Learned estimates of DFT results:

Ba5 La3 Mn4 O24 W4 in P1
functional: ML-r2SCAN+U
ΔE to next CB (same spin): 0.05 eV